These calculated values have been blurred a little, so none is exact

crystal & symmetry & system & method & remark & result \\
\hline
m-ZrO2 & - & nearest-neighbor H_i–Nb_Zr pair & approximate HSE06 & - & pairing energy (Fermi energy at mid-gap, positive means attraction) -0.16 eV \\
TiO2 & I41/amd & Mo migration by the interstitial mechanism, anatase, charge +4 & approximate HSE06 & If the spin changes on the way, to 2 unpaired electrons, the barrier in r2SCAN could be as low as 1.45 eV; If the spin changes on the way, to 2 unpaired electrons, the barrier in HSE06 could be as low as 1.45 eV & E_mig for 3D diffusion 1.6 eV \\
Si & - & nearest-neighbor Si_i–Sb_Si pair & approximate HSE06 & the host may rearrange around Sb_Si–Si_i(-1) & pairing energy ((Sb_Si–Si_i)[-1] formed from Sb_Si[+1] + Si_i[-1] + e⁻, positive means attraction) 0.45 eV \\
monoclinic HfO2 & P21/c & nearest-neighbor N_O–In_Hf pair & approximate HSE06 & - & (+4/+3) transition level above the valence band 1 eV \\
quartz (SiO2) & P3221 & point defect Cu_i & approximate HSE06 & the host may rearrange around Cu_i(-1) & (+1/-1) transition level above the valence band 6.64 eV \\
monoclinic InGaZnO4 & P2/m & nearest-neighbor Mg_Zn–Al_Ga pair, ordered alloy structure & approximate HSE06 & - & pairing energy (Fermi energy at mid-gap, positive means attraction) 0.25 eV \\
corundum Al2O3 & - & interstitial zinc diffusion, 2+ charge state & approximate r²SCAN & - & E_mig for 3D diffusion 2.46 eV \\
cubic Y2O3 & Ia-3 & N on O's site next to a vacancy of O & approximate HSE06 & - & (+1/0) donor level above the valence band 3.77 eV \\
4H-SiC & - & nearest-neighbor O_i–P_C pair & approximate HSE06 & - & pairing energy ((P_C–O_i)[-1] formed from P_C[+1] + O_i[-2], positive means attraction) 1 eV \\
rutile SnO2 & P42/mnm & nearest-neighbor V_Sn–Nb_Sn pair & approximate HSE06 & Nb_Sn–v_Sn(+1) can rearrange into a lower defect; the host may rearrange around Nb_Sn–v_Sn(+1); the host may rearrange around Nb_Sn–v_Sn(0); Nb_Sn–v_Sn can rearrange into a lower defect & (+1/0) donor level above the valence band 1.33 eV \\
diamond-cubic Ge & Fd-3m & Ga on Ge's site next to N on Ge's site & approximate HSE06 & - & pairing energy ((Ga_Ge–N_Ge)[-2] formed from Ga_Ge[-1] + N_Ge[-1], positive means attraction) -0.17 eV \\
2H-WS2 & P63/mmc & C on S's site next to O on S's site & approximate HSE06 & C_S–O_S(-1) has its parts in two layers & pairing energy (Fermi energy at mid-gap, positive means attraction) 0.14 eV \\
monoclinic HfZrO4 & Pc & nearest-neighbor Y_Zr–C_O pair, ordered alloy structure & approximate HSE06 & - & pairing energy ((C_O–Y_Zr)[+1] formed from C_O[+2] + Y_Zr[-1], positive means attraction) 0.46 eV \\
wurtzite ZnO & P63mc & Cu on Zn's site next to Li on Zn's site & approximate HSE06 & Li_Zn probably holds its hole too weakly here & pairing energy ((Cu_Zn–Li_Zn)[-1] formed from Cu_Zn[0] + Li_Zn[-1], positive means attraction) -0.26 eV \\
beta-Ga2O3 & C2/m & F on O's site next to Zn on Ga's site & approximate HSE06 & - & pairing energy (neutral defects, positive means attraction) 4 eV \\
rhombohedral YOF & - & interstitial hydrogen diffusion, 1+ charge state & approximate r²SCAN & - & migration energy for two-dimensional diffusion in the (0 0 1) plane 0.55 eV \\
AlN & - & nearest-neighbor Ti_Al–Ge_Al pair & approximate HSE06 & - & pairing energy (neutral defects, positive means attraction) 1.1 eV \\
zircon-type HfSiO4 & - & nearest-neighbor Si_Hf–Al_Si pair & approximate HSE06 & Al_Si–Si_Hf can rearrange into a lower defect & pairing energy (neutral defects, positive means attraction) 1.25 eV \\
GaN & - & nearest-neighbor N_i–As_N pair & approximate HSE06 & As_N–N_i(+3) has rearranged away from the named sites & pairing energy ((As_N–N_i)[+3] formed from As_N[+1] + N_i[+2], positive means attraction) 1.53 eV \\
hexagonal La2O3 & - & interstitial chlorine diffusion, 1- charge state & approximate r²SCAN & In r2SCAN a form with the displaced host atom further from the guest, or the host further rearranged, lies up to 0.4 eV below the lowest compact form & migration energy for two-dimensional diffusion in the (0 0 1) plane 1.16 eV \\
zinc-blende InP & F-43m & P on In's site next to Se on P's site & approximate HSE06 & - & pairing energy ((P_In–Se_P)[+1] formed from P_In[0] + Se_P[+1], positive means attraction) 0.82 eV \\
Si2N2O & Cmc21 & Al on Si's site next to N on O's site & approximate HSE06 & - & pairing energy ((Al_Si–N_O)[0] formed from Al_Si[0] + N_O[0], positive means attraction) 0.47 eV \\
C & Fd-3m & As on C's site next to B on C's site & approximate HSE06 & - & pairing energy (neutral defects, positive means attraction) 6.45 eV \\
GaAs & - & nearest-neighbor Sn_Ga–O_As pair & approximate HSE06 & - & pairing energy (neutral defects, positive means attraction) 1.67 eV \\
zinc-blende ZnS & F-43m & Ag on Zn's site next to Na on Zn's site & approximate HSE06 & - & pairing energy (neutral defects, positive means attraction) 1.59 eV \\
GaSb & - & interstitial zinc diffusion, neutral charge state & approximate HSE06 & At the lowest form or the saddle a carrier is only weakly bound, and spreads over much of the supercell & E_mig for 3D diffusion 2.3 eV \\